PuNiO3 (plutonium nickel oxide) (#2), (112)-oriented surface, from the bulk band edges | ML-r2SCAN+U | ionization potential 5.6 eV
Ba2SrTeO6 (#12), (131)-oriented surface, from the bulk band edges | ML-HSE06 | ionization potential 6.7 eV
indium sesquitelluride (#58), (110)-oriented surface, from the bulk band edges | ML-HSE06 | ionization potential 5.5 eV
ZnIn2SiN4 (#1), (11-1)-oriented surface, from the bulk band edges | ML-r2SCAN | ionization potential 5.4 eV
Ba2VO3 (P-3m1), (10-10) surface, from the bulk band edges | ML-HSE06 | ionization potential 2.5 eV
elpasolite Rb2NaInF6, (110)-oriented surface, from the bulk band edges | ML-r2SCAN | ionization potential 8.8 eV
NaCaCl3 (sodium calcium chloride) (#62), (101)-oriented surface, from the bulk band edges | ML-r2SCAN | ionization potential 7.8 eV
orthorhombic benzene (C6H6), (100)-oriented surface, from the bulk band edges | ML-HSE06 | ionization potential 6.6 eV
Tl3GeF7 (#2), (112)-oriented surface, from the bulk band edges | ML-r2SCAN+U | ionization potential 6.7 eV
Mg3B20 (magnesium boride) (#160), (10-11)-oriented surface, from the bulk band edges | ML-HSE06 | ionization potential 5.0 eV
CsNaO (cesium sodium oxide) (#129), (001)-oriented surface, from the bulk band edges | ML-r2SCAN | ionization potential 1.8 eV
MnSeSO7 (#14), (100)-oriented surface, from the bulk band edges | ML-HSE06 | ionization potential 9.9 eV
Mg6Zn4Cu10O15 (magnesium zinc copper oxide) (#111), (001)-oriented surface, from the bulk band edges | ML-HSE06 | ionization potential 5.2 eV
Ga2TeS4 (#87), (110)-oriented surface, from the bulk band edges | ML-r2SCAN+rVV10 | ionization potential 5.5 eV
CoSi3P3 (#4), (102)-oriented surface, from the bulk band edges | ML-HSE06 | ionization potential 6.0 eV
Li8PuS6 (lithium plutonium sulfide) (#148), (11-20)-oriented surface, from the bulk band edges | ML-r2SCAN | ionization potential 5.1 eV
zinc disulfide (#58), (010)-oriented surface, from the bulk band edges | ML-r2SCAN | ionization potential 5.3 eV
CuRhThS4 (copper rhodium thorium sulfide) (#74), (011)-oriented surface, from the bulk band edges | ML-r2SCAN | ionization potential 4.6 eV
Li2PtTeO6 (#12), (100)-oriented surface, from the bulk band edges | ML-r2SCAN | ionization potential 5.6 eV
NaTiOF3 (#40), (100)-oriented surface, from the bulk band edges | ML-r2SCAN | ionization potential 7.4 eV
CdMn2S3 (cadmium manganese sulfide) (#9), (13-3)-oriented surface, from the bulk band edges | ML-HSE06 | ionization potential 6.8 eV
Ca2NiWO6 (P21/c), (20-1) surface, from the bulk band edges | ML-r2SCAN | ionization potential 5.3 eV
Zn2GeO3 (#226), (100)-oriented surface, from the bulk band edges | ML-r2SCAN+U | ionization potential 5.4 eV
MgGeO3 (Cmcm), (001) surface, from the bulk band edges | ML-r2SCAN | ionization potential 8.0 eV
NaNpCl6 (sodium neptunium chloride) (#12), (001)-oriented surface, from the bulk band edges | ML-HSE06 | ionization potential 8.4 eV
Mg4Te3S (#121), (110)-oriented surface, from the bulk band edges | ML-HSE06 | ionization potential 6.4 eV
Cs7Ag2Br12Cl3 (#14), (001)-oriented surface, from the bulk band edges | ML-HSE06 | ionization potential 6.3 eV
CsK3Np12O36 (P-1), (100) surface, from the bulk band edges | ML-HSE06 | ionization potential 5.8 eV
beta-AgI3O8, (110)-oriented surface, from the bulk band edges | ML-HSE06 | ionization potential 7.2 eV
BaGa2(P2O7)2 (#2), (001)-oriented surface, from the bulk band edges | ML-HSE06 | ionization potential 8.4 eV
SrB2S4 (#26), (101)-oriented surface, from the bulk band edges | ML-r2SCAN | ionization potential 6.1 eV
Sc2Ti4O11 (scandium titanium oxide) (#15), (100)-oriented surface, from the bulk band edges | ML-HSE06 | ionization potential 8.3 eV